Machine-learning estimates, not calculations

Calculations on Ca(111) on LiF(110) (rock salt structure) with estimated r²SCAN+rVV10 (remark: this method failed a lab check: a work of adhesion's change between two substrates) yield an ideal work of separation of 0.6 J/m^2.